At the ML-DFT (r2SCAN) level, Cr2La2BaO7 (I4/mmm, No. 139) shows a r2SCAN-calculated ε_inf of 5.18.
At the ML-HSE06, on the structure from r2SCAN+rVV10 level, MgIn3Pt2Pd2Ti4Li3 (Cm, No. 8) shows an electronic contribution to the relative permittivity at the HSE06 level of 19.7.
At the ML-hybrid DFT (HSE06) level, Co2Ba3O8 (R-3m, No. 166) shows a high-frequency dielectric constant ε∞ of 4.26.
According to ML-hybrid DFT (HSE06), Mn3Cu3O8 (P43212, No. 96) has a high-frequency dielectric constant ε∞ of 8.9.
According to ML-DFT (r2SCAN), Si16BC14N (I-42m, No. 121) has a r2SCAN-calculated ε_inf of 6.68.
According to ML-hybrid DFT (HSE06), Ca4BH10N3 (I213, No. 199) has a high-frequency dielectric constant ε∞ of 3.21.
According to ML-hybrid DFT (HSE06), NbOP (P21/c, No. 14) has a high-frequency dielectric constant ε∞ of 13.1.
According to ML-hybrid DFT (HSE06), NaYSnO4 (Pbcm) has a high-frequency dielectric constant ε∞ of 3.36.
According to ML-DFT (r2SCAN), SnGd2O5 (Cmcm, No. 63) has a high-frequency dielectric constant ε∞ of 3.72.
At the ML-hybrid DFT (HSE06) level, Y3MoN5 (I4/mcm) shows a high-frequency dielectric constant ε∞ of 7.45.
According to ML-hybrid DFT (HSE06), W10MnLa2BaSe24 (P-4, No. 81) has a high-frequency dielectric constant ε∞ of 10.1.
According to ML-r2SCAN+U and HSE06, NiAlCrGeO6 (R3) has a high-frequency dielectric constant ε∞ of 4.10.